Machine-learning estimates, not calculations

Q: What does ML-predicted HSE06 give for Pd interstitial migration in wurtzite beryllia (space group P63mc, #186) (2+ charge state)?
A: The migration barrier is 1.57 eV.

Q: What does ML-estimated HSE06 give for P_O-Re_Zr in ordered Hf0.5Zr0.5O2 (space group Pc, #7) (ordered alloy)?
A: The complex binding energy for P_O (q = -1) + Re_Zr (q = +3) → (P_O-Re_Zr) (q = +2) (positive means attraction) is 1.94 eV.

Q: What does ML-predicted HSE06 give for C_Cu-Y_Cu in dicopper oxide (space group Pn-3m, #224)?
A: The complex binding energy for p-type limit, EF = Ev (positive means attraction) is -1.05 eV.

Q: What does surrogate HSE06 give for Sb_Ga-Ga_i in beta-gallia (space group C2/m, #12)?
A: The complex binding energy for neutral pair from neutral constituents (positive means attraction) is 0.63 eV.

Task: estimate the ML-HSE06 result for N_i-Na_i in diamond cubic silicon (space group Fd-3m, #227) (remark: shallow levels aren't counted).
Answer: (+/2+) double donor level above the valence band 0.06 eV

Q: What does ML-HSE06 give for Ag_Ti-Mg_Ti in antiferrodistortive strontium titanium oxide (remark: shallow levels aren't counted)?
A: The donor ionization energy (0/+) is 2.98 eV.

Task: estimate the estimated HSE06 result for La on Zn's site next to Nb on Zn's site in ZnTe (space group F-43m).
Answer: complex binding energy for La_Zn (q = +1) + Nb_Zn (q = +1) → (La_Zn-Nb_Zn) (q = +2) (positive means attraction) -0.12 eV

Q: What does surrogate HSE06 give for N_P-Si_In in zinc-blende indium(III) phosphide (space group F-43m, #216)?
A: The complex binding energy for neutral pair from neutral constituents (positive means attraction) is -0.09 eV.

Q: What does ML-predicted HSE06 give for Al_Ge-P_O in argutite (germanium oxide) (remark: shallow levels aren't counted)?
A: The (2-/-) double acceptor level above the valence band is 2.76 eV.

Q: What does ML-predicted r²SCAN give for Br migration by the interstitial mechanism in CaF2 (space group Fm-3m) (fluorite-type, charge +3)?
A: The migration barrier is 1.77 eV.

Task: estimate the ML-predicted HSE06 result for Nb on Zn's site next to Si on Zn's site in wurtzite ZnO (space group P63mc).
Answer: complex binding energy for Nb_Zn (q = +1) + Si_Zn (q = +2) → (Nb_Zn-Si_Zn) (q = +3) (positive means attraction) -0.92 eV

Q: What does ML-predicted r²SCAN give for Br interstitial migration in wurtzite aluminum nitride (space group P63mc, #186) (3+ charge state)?
A: The migration barrier is 1.99 eV.